Surrogate-model predictions

- zinc-blende ZnSe, W_{i} migration, neutral charge state: estimated r2SCAN migration barrier 0.95 eV
- cubic GaP, Mn incorporated on the Ga sublattice complexed with S incorporated on the P sublattice (Mn_{Ga}–S_{P}): estimated HSE06 pair binding energy (energy cost of separating the pair) for EF at the VBM 0.38 eV
- tetragonal SrTiO3, P incorporated on the Ti sublattice complexed with Cl in an interstitial position (P_{Ti}–Cl_{i}): estimated HSE06 pair binding energy (energy cost of separating the pair) for neutral pair from neutral constituents 1.05 eV
- 3C-SiC (space group F-43m), Cl on C's site next to Cl on C's site: ML-estimated HSE06 pair binding energy (energy cost of separating the pair) for Cl_{C}⁺¹ + Cl_{C}⁺¹ ⇌ (Cl_{C}–Cl_{C})⁺² 0.23 eV
- tetragonal ZrO2, Pd_{i} migration, neutral charge state: ML-predicted HSE06 migration barrier 1.32 eV
- zinc-blende ZnTe, Ge_{i} migration, neutral charge state: ML-predicted HSE06 migration barrier 0.59 eV
- cubic Sc2O3 (space group Ia-3), As incorporated on the O sublattice complexed with Ti incorporated on the Sc sublattice (As_{O}–Ti_{Sc}): surrogate HSE06 pair binding energy (energy cost of separating the pair) for As_{O}⁻¹ + Ti_{Sc}⁻¹ ⇌ (As_{O}–Ti_{Sc})⁻² 0.41 eV
- ferroelectric orthorhombic HfO2, Ca incorporated on the Hf sublattice complexed with N incorporated on the O sublattice (Ca_{Hf}–N_{O}): ML-predicted HSE06 (remark: shallow levels aren't counted) (-3/-2) CTL above the VBM 2.55 eV